Estimated by a model fitted to DFT

Within ML-estimated r2SCAN+rVV10, an orthorhombic TiGe2 (111)/hexagonal Sc5Si3 (10-10) junction is found to have a work per unit area to separate the interface into two free surfaces of 2.57 J m⁻². Pnma Co2Si(101) on Cmcm TlI(111) was studied in ML-estimated r2SCAN+rVV10 (remark: this method failed a lab check: work of separation), where its work per unit area to separate the interface into two free surfaces equals 1.16 J m⁻². Within ML-estimated r2SCAN+rVV10, a rhombohedral Bi3Se4 (0001)/SiC (110) (F-43m) junction (remark: this method failed a lab check: work of separation) is found to have a work per unit area to separate the interface into two free surfaces of 1.41 J m⁻². a rhombohedral KHoS2 (10-11)/rhombohedral KLaO2 (10-14) junction was studied in ML-estimated r2SCAN+rVV10, where its work per unit area to separate the interface into two free surfaces equals 0.51 J m⁻². a SiO2 (001) (I-42d)/orthorhombic Sr3GeO (010) junction was studied in ML-estimated r2SCAN+rVV10, where its work per unit area to separate the interface into two free surfaces equals 3.34 J m⁻². Within ML-estimated r2SCAN+rVV10, P63/mmc Cd(10-10) on F-43m AlAs(110) (remark: this method failed a lab check: work of separation) is found to have a work per unit area to separate the interface into two free surfaces of 0.91 J m⁻². Within ML-estimated r2SCAN+rVV10, the ZnWO4 (010)–Cr (110) interface (remark: this method failed a lab check: a work of adhesion's change between two substrates) is found to have a reversible work per unit area to separate the interface into two free surfaces of 1.87 J m⁻². Fm-3m LiCl(100) on R-3m CuCrO2(11-20) was studied in ML-estimated r2SCAN+rVV10, where its work per unit area to separate the interface into two free surfaces equals 0.7 J m⁻². Within ML-estimated r2SCAN+rVV10, a hexagonal MnSb (10-10)/tetragonal Ta2B (001) junction is found to have a work per unit area to separate the interface into two free surfaces of 3.09 J m⁻². I4/mcm Mo5Ge3(101) on R-3 MgTiO3(01-12) was studied in ML-estimated r2SCAN+rVV10 (remark: this method failed a lab check: work of separation), where its work per unit area to separate the interface into two free surfaces equals 1.74 J m⁻². a rock-salt ErAs (100)/monoclinic CuAl (10-1) junction was studied in ML-estimated r2SCAN+rVV10, where its work per unit area to separate the interface into two free surfaces equals 1.7 J m⁻². Within ML-estimated r2SCAN+rVV10, a trigonal GeO2 (10-10)/orthorhombic Ca2SnO4 (010) junction is found to have a work per unit area to separate the interface into two free surfaces of 2.62 J m⁻². Within ML-estimated r2SCAN+rVV10, a trigonal ZrTe2 (0001)/orthorhombic Ag2BaSnS4 (010) junction (remark: this method failed a lab check: work of separation) is found to have a work per unit area to separate the interface into two free surfaces of 0.25 J m⁻². the IrO2 (101)–Cd (0001) interface was studied in ML-estimated r2SCAN+rVV10 (remark: this method has passed no lab check, and failed one on pairs that react), where its reversible work per unit area to separate the interface into two free surfaces equals 1.7 J m⁻². Fm-3m ZrN(100) on P21/c HfO2(11-1) was studied in ML-estimated r2SCAN+rVV10 (remark: this method failed a lab check: work of separation), where its work per unit area to separate the interface into two free surfaces equals 1.66 J m⁻². Within ML-estimated r2SCAN+rVV10, a hexagonal SrCuAs (11-20)/rhombohedral KSmS2 (0001) junction is found to have a work per unit area to separate the interface into two free surfaces of 0.56 J m⁻². Within ML-estimated r2SCAN+rVV10, Cmcm Pd3S(110) on Fm-3m BaSe(100) (remark: this method failed a lab check: work of separation) is found to have a work per unit area to separate the interface into two free surfaces of 1.33 J m⁻². a rutile IrO2 (100)/cubic AuZn (100) junction was studied in ML-estimated r2SCAN+rVV10, where its work per unit area to separate the interface into two free surfaces equals 3.03 J m⁻². Within ML-estimated r2SCAN+rVV10, a hexagonal WN (0001)/rhombohedral Ba3As2O8 (0001) junction (remark: this method failed a lab check: work of separation) is found to have a work per unit area to separate the interface into two free surfaces of 0.82 J m⁻². the tetragonal zirconia-type HfO2 (101)–Bi (0001) interface was studied in ML-estimated r2SCAN+rVV10 (remark: this method failed a lab check: a work of adhesion's change between two substrates), where its reversible work per unit area to separate the interface into two free surfaces equals 0.34 J m⁻². Within ML-estimated r2SCAN+rVV10, Re(0001) on NiGe(011) (MnP structure) (remark: this method has passed no lab check, and failed one on pairs that react) is found to have a reversible work per unit area to separate the interface into two free surfaces of 2.94 J m⁻². Within ML-estimated r2SCAN+rVV10, a WC-type MoP (0001)/orthorhombic ScGe (010) junction is found to have a work per unit area to separate the interface into two free surfaces of 3.48 J m⁻². Within ML-estimated r2SCAN+rVV10, a hexagonal Ru (0001)/hexagonal FeSn (0001) junction is found to have a work per unit area to separate the interface into two free surfaces of 4.89 J m⁻². a 4H-CdBr2 (0001) [4H polytype]/cubic RbBr (100) junction was studied in ML-estimated r2SCAN+rVV10, where its work per unit area to separate the interface into two free surfaces equals 0.19 J m⁻².